# A fitted model's guesses for real and hypothetical materials

## rock-salt gadolinium nitride
ML-r2SCAN results
shear modulus G: 114 GPa

## Fe2Pd3AuGe6 [P4/mmm], (111) surface
ML-r2SCAN results
surface energy σ: 0.87 J/m²